None of the values below was calculated or measured; each is a machine-learned estimate of what the named method would yield. Some random noise has been added.

For an interface holding S at an areal density of 13.1 nm^-2 between Ir(111) and Ti-ended Ti2AlN(0001) (211 MAX structure) (remark: not checked against measurements), the work of adhesion (energy per area to part the interface into relaxed surfaces, leaving the impurity where the energy is lower) expected from estimated r2SCAN is 0.7 J/m2.
Going by estimated r2SCAN+rVV10, the relaxed film-substrate work of separation for the interface between Nb(110) and tugarinovite-type MoO2(010) containing 9.9 B atoms per square nanometre (remark: this method has passed no lab check, and failed one on pairs that react) should be 2.6 J/m2.
When the Au(111)/NbN(001) (rock salt structure) stack with Si at 0.81 monolayer coverage between the layers (remark: this method has passed no lab check, and failed one on pairs that react) is treated with estimated r2SCAN+rVV10, the work of adhesion (energy per area to part the interface into relaxed surfaces, leaving the impurity where the energy is lower) is 1.99 J/m2.
Estimated r2SCAN impurity-modified work of separation for scheelite-type SrMoO4(112) coated with Pt(001), with Cr at a coverage of 0.85 ML at the boundary (remark: not checked against measurements): 1.5 J/m2.
With the estimated r2SCAN functional, the work of separation (relaxed separated slabs minus the joined interface, per unit area, with the impurity on its preferred side) for rutile-type SiO2(110) covered first with F at a dose of 1.3e15 cm^-2 and then with Bi(0001) (remark: not checked against measurements) works out to about 1.1 J/m².
At the estimated r2SCAN level, the relaxed separation work (lower of the values for leaving the impurity on the film or on the substrate) for a layer of Ta(110) on a substrate of wurtzite-type BeO(11-20) with a sheet density of 6.6e14 S atoms per cm² sandwiched between them (remark: not checked against measurements) is about 0.1 J/m2.
